| crystal | theory | result |
|---|---|---|
| I4/mmm Ca2ZnN2(001) on Fm-3m Li3Sb(110), fit 2 | ML-r2SCAN+rVV10 with HSE06 band edges | valence band offset of Ca₂ZnN₂ with respect to Li₃Sb -0.3 eV |
| P42/mnm MgF2(100) on Fm-3m GeTe(100) | ML-r2SCAN+rVV10 with HSE06 band edges | valence band offset of MgF₂ with respect to GeTe -7.0 eV |
| orthorhombic Si₂N₂O (100) with a β-TeO₃ (12-32) overlayer | ML-r2SCAN+rVV10 with HSE06 band edges | valence band offset of TeO₃ with respect to Si₂N₂O -1.2 eV |
| P-3m1 La2O3(0001) on P21/m PbTi3O7(100), fit 3 | ML-r2SCAN+rVV10 with HSE06 band edges | valence band offset of La₂O₃ with respect to PbTi₃O₇ -0.5 eV |